# Estimates from a network trained on simulations for real and hypothetical materials (not calculations)

[ML-r²SCAN+rVV10] Cs2PdI2F4 (Fdd2): highest longitudinal-optic mode frequency at the Brillouin zone centre = 516 cm^-1
[ML-r²SCAN+U] CsPbCrF6 (P31m): highest longitudinal-optic mode frequency at the Brillouin zone centre = 587 cm^-1
[ML-r2SCAN] SnGa2Se4 (I-42m): highest longitudinal-optic mode frequency at the Brillouin zone centre = 269 cm^-1
[ML-r2SCAN] Al5P3S3 (Pmm2): highest longitudinal-optic mode frequency at the Brillouin zone centre = 550 cm^-1